Approximate values from a learned model for possibly hypothetical materials:

β-Al0.5In0.5GaO3/β-(Al0.125Ga0.875)2O3 heterojunction, strained to β-Al0.25Ga1.75O3 (−201) by an ML model of a dielectric-dependent hybrid + SOC (remark: this method failed a lab check) → valence band lineup (β-Al0.5In0.5GaO3 measured from β-Al0.25Ga1.75O3) 0.44 eV
NaTaO3/K0.5Ag0.5NbO3 heterojunction, strained to Ba0.5Sr0.5TiO3 (001) by an ML model of a dielectric-dependent hybrid + SOC (remark: this method failed a lab check) → valence band lineup (NaTaO3 measured from K0.5Ag0.5NbO3) -0.61 eV